# Output of a DFT surrogate for materials that may not exist (not first-principles results)

| Compound | Space group | Method | Imaginary part of the interband dielectric function at 1.5 eV |
|---|---|---|---|
| rhombohedral TePt3 | R-3m, No. 166 | ML-r2SCAN meta-GGA | 29.6 |
| orthorhombic LiNbAuPd intermetallic | Cmm2, No. 35 | ML-r2SCAN meta-GGA | 28.6 |
| hexagonal Ba4SrMgCd5 intermetallic | P-6m2, No. 187 | ML-r2SCAN meta-GGA | 17.0 |
| tetragonal SrSc2Ru2 intermetallic | P4/mbm, No. 127 | ML-r2SCAN meta-GGA | 24.8 |
| trigonal zinc nickel mercury arsenide (Zn2NiHgAs2) | P-3m1, No. 164 | ML-r2SCAN meta-GGA | 16.5 |
| tetragonal manganese silver phosphide (Mn3Ag9P8) | P4/mbm, No. 127 | ML-r2SCAN meta-GGA | 17.2 |
| trigonal Li4PtAg3AuSn3 | P3m1, No. 156 | ML-r2SCAN meta-GGA | 7.5 |
| tetragonal ZrTiNb intermetallic | I4mm, No. 107 | ML-r2SCAN meta-GGA | 28.2 |
| La7ScGa8Sn12 | Pmm2 | ML-r2SCAN meta-GGA | 31.6 |
| tetragonal Y2Ti2Ga4NiPd3 | I4/mmm, No. 139 | ML-r2SCAN meta-GGA | 23.9 |
| SnHg2Bi3 | P-6m2 | ML-r²SCAN+rVV10 | 35.5 |
| Mg4Au3 | R-3m | ML-r2SCAN meta-GGA | 28.9 |
| orthorhombic La4CoPt3 intermetallic | Pmm2, No. 25 | ML-r2SCAN meta-GGA | 20.8 |
| hexagonal CaYIr4Ru8 intermetallic | P-62m, No. 189 | ML-r2SCAN meta-GGA | 48.9 |
| ScHf2Co2 | P4/mbm | ML-r2SCAN meta-GGA | 28.8 |
| lacunar spinel GaNb4Se8 | - | ML-r2SCAN meta-GGA | 5.93 |
| Ca4RuAg | C2/c | ML-r2SCAN meta-GGA | 17.4 |
| tetragonal calcium ruthenium zinc arsenide (CaRuZnAs) | P4/nmm, No. 129 | ML-r2SCAN meta-GGA | 19.1 |
| orthorhombic Hf3NiPt2 intermetallic | Pnma, No. 62 | ML-r2SCAN meta-GGA | 26.1 |
| hexagonal manganese cobalt germanide (Mn3Co2Ge5) | P6/mmm, No. 191 | ML-r2SCAN meta-GGA | 23.0 |
| hexagonal Ti4ZnSnPd2 intermetallic | P-6m2, No. 187 | ML-r2SCAN meta-GGA | 24.6 |
| hexagonal Sr4Si2AgSn6Pd7 | P6_3mc, No. 186 | ML-r2SCAN meta-GGA | 19.1 |
| orthorhombic BaZrCu4Al2 intermetallic | Pmm2, No. 25 | ML-r2SCAN meta-GGA | 22.9 |
| cubic Sc3MgCu4 intermetallic | Im-3m, No. 229 | ML-r2SCAN meta-GGA | 7.9 |
| tetragonal Ag2GeP2 | I-42d, No. 122 | ML-r2SCAN meta-GGA | 4.05 |
| orthorhombic Cu4Au2Al intermetallic | Cmmm, No. 65 | ML-r2SCAN meta-GGA | 18.9 |
| PtCo3Zn2 | Cmmm | ML-r2SCAN meta-GGA | 28.2 |
| tetragonal Ir2Ti intermetallic | I4/mmm, No. 139 | ML-r2SCAN meta-GGA | 26.3 |
| orthorhombic Ba4PmTi3Ga3Si | Cmmm, No. 65 | ML-r2SCAN meta-GGA | 20.1 |
| orthorhombic Sc2NiZn6 intermetallic | Pbam, No. 55 | ML-r2SCAN meta-GGA | 22.9 |
| tetragonal LaMg8Ir4 intermetallic | I4/mmm, No. 139 | ML-r2SCAN meta-GGA | 18.0 |
| trigonal MgAg3In2 intermetallic | P-3, No. 147 | ML-r2SCAN meta-GGA | 34.6 |